Crystal  Space group  Functional  Plasma frequency along the direction where it is lowest [eV]
AuZr₂Sn₃ intermetallic  P6/mmm  ML-DFT-r2SCAN  2.78